Approximate values from a learned model for materials that may not exist (not calculations)

We ran ML-r2SCAN meta-GGA on the interface between Sr3Co and a-ZrO2, with 7 interfacial O atoms per nm² (remark: a learned potential made the glass; this method failed a lab check) and found that its metal gate effective work function is 3.53 eV.
We ran ML-r2SCAN+rVV10 on Cd4SbPBr2 (space group Pc) and found that its electron effective mass m* is 0.162 m_e.
We ran ML-r2SCAN meta-GGA on Nb6RuAl (space group Pm-3) and found that its estimated energy gap is 0.00 eV.
When TlGe5S7 (20-1) (space group P2_1/m) is calculated with ML-r2SCAN+rVV10, the surface energy is 0.26 J/m^2.
When MoNi on ZnSe(110) is calculated with ML-r2SCAN meta-GGA, the interface energy E_int is 1.35 J/m^2.
When Hf11Zn4Pd9 (space group Cmmm) is calculated with ML-r2SCAN meta-GGA, the formation energy from the elements is -0.55 eV per atom.
When FrPO3 (space group Pnma) is calculated with ML-HSE06 hybrid DFT, the electronic dielectric constant is 2.34.
When Na3CaLuSiN4 (space group C2/m) is calculated with ML-r2SCAN meta-GGA, the G-modulus is 51 GPa.
When Be(0001) deposited on NiSi(111) is calculated with ML-r2SCAN+rVV10 (remark: this method failed a lab check), the work of separation is 2.82 J/m^2.
When the (001) surface of PdB (space group I4/mmm) is calculated with ML-r2SCAN meta-GGA, the surface energy is 1.53 J/m^2.
When Fe(110) on HfSi(210) (FeB structure) is calculated with ML-r2SCAN+rVV10 (remark: this method failed a lab check), the work of separation is 3.73 J/m^2.
We ran ML-r2SCAN meta-GGA on the interface between BiGa and a-Al2O3, with 4.5 interfacial O atoms per nm² (remark: a learned potential made the glass; this method failed a lab check) and found that its metal gate effective work function is 4.77 eV.